Surrogate-model predictions

{"formula": "B2 TbMg(100) with a B2 VTc(111) overlayer", "xc": "ML-estimated r2SCAN+rVV10", "work of separation [J/m²]": 3.46}
{"formula": "L12 VIr₃(100) with a cubic YbHg(110) overlayer", "xc": "ML-estimated r2SCAN+rVV10", "work of separation [J/m²]": 3.44}
{"formula": "orthorhombic Pd₂B(110) with a monoclinic Ir₄Si₅(100) overlayer", "xc": "ML-estimated r2SCAN+rVV10", "work of separation [J/m²]": 2.48}
{"formula": "Pnma ScAlO3(100) on Fm-3m SrTe(100)", "xc": "ML-estimated r2SCAN+rVV10", "work of separation [J/m²]": 1.09}
{"formula": "F-43m ScNiBi(110) on R-3m CdCN2(01-12)", "xc": "ML-estimated r2SCAN+rVV10", "work of separation [J/m²]": 1.28}
{"formula": "antiperovskite Ti₃AlC(111) with a kagome CoSn(0001) overlayer", "xc": "ML-estimated r2SCAN+rVV10", "work of separation [J/m²]": 4.55}
{"formula": "tetragonal Cr₅B₃(101) with a tetragonal Mo₂B(001) overlayer", "xc": "ML-estimated r2SCAN+rVV10", "work of separation [J/m²]": 6.16}
{"formula": "hexagonal YB₂(101̄0) with a tetragonal CoSn₂(101) overlayer", "xc": "ML-estimated r2SCAN+rVV10", "work of separation [J/m²]": 2.79}
{"formula": "cubic ScNiSb(100) with a cubic ScPdSb(100) overlayer", "xc": "ML-estimated r2SCAN+rVV10", "work of separation [J/m²]": 2.42}
{"formula": "hcp Lu(0001) with a tetragonal MnAl(001) overlayer", "xc": "ML-estimated r2SCAN+rVV10", "work of separation [J/m²]": 3.36}
{"formula": "Be(0001) on MoB(112) (α-MoB structure)", "xc": "ML-estimated r2SCAN+rVV10", "remark": "this method has passed no lab check, and failed one on pairs that react", "work of separation [J/m²]": 3.64}
{"formula": "hexagonal Ta₅N₆(0001) with a body-centered tetragonal In(101) overlayer", "xc": "ML-estimated r2SCAN+rVV10", "work of separation [J/m²]": 2.01}
{"formula": "film of Au(001) on orthorhombic perovskite-structured LaGaO₃(010)", "xc": "ML-estimated r2SCAN+rVV10", "remark": "this method failed a lab check: a work of adhesion's change between two substrates", "work of separation [J/m²]": 1.5}
{"formula": "cubic GaP(110) with a monoclinic Sb₂AsS₂(201̄) overlayer", "xc": "ML-estimated r2SCAN+rVV10", "work of separation [J/m²]": 0.42}
{"formula": "P-421c Pd4S(100) on Fm-3m Yb(100)", "xc": "ML-estimated r2SCAN+rVV10", "work of separation [J/m²]": 3.27}
{"formula": "bcc Nb(110) with a monoclinic Nb₂Se(001) overlayer", "xc": "ML-estimated r2SCAN+rVV10", "work of separation [J/m²]": 2.89}
{"formula": "orthorhombic Ti₆Ge₅(110) with a B2 ErMg(111) overlayer", "xc": "ML-estimated r2SCAN+rVV10", "work of separation [J/m²]": 2.88}
{"formula": "body-centered tetragonal In(101) with a hexagonal WB₂(101̄2) overlayer", "xc": "ML-estimated r2SCAN+rVV10", "work of separation [J/m²]": 2.17}
{"formula": "Au(001) on TiSi2(010) (C49 structure)", "xc": "ML-estimated r2SCAN+rVV10", "remark": "this method has passed no lab check, and failed one on pairs that react", "work of separation [J/m²]": 2.84}
{"formula": "Fm-3m La(111) on Fd-3m C(110)", "xc": "ML-estimated r2SCAN+rVV10", "remark": "this method failed a lab check: work of separation", "work of separation [J/m²]": 3.89}
{"formula": "cubic SrCl₂(111) with a monoclinic MoO₂(101̄) overlayer", "xc": "ML-estimated r2SCAN+rVV10", "remark": "this method failed a lab check: work of separation", "work of separation [J/m²]": 0.52}
{"formula": "Pm-3m Cu3Au(100) on I4/mmm K2MgH4(001)", "xc": "ML-estimated r2SCAN+rVV10", "remark": "this method failed a lab check: work of separation", "work of separation [J/m²]": 0.75}
{"formula": "tetragonal CoGa₃(111) with a rhombohedral Sb(011̄5) overlayer", "xc": "ML-estimated r2SCAN+rVV10", "work of separation [J/m²]": 1.22}
{"formula": "cubic LiI(100) with a cubic Ir₃Ge₇(110) overlayer", "xc": "ML-estimated r2SCAN+rVV10", "remark": "this method failed a lab check: work of separation", "work of separation [J/m²]": 0.52}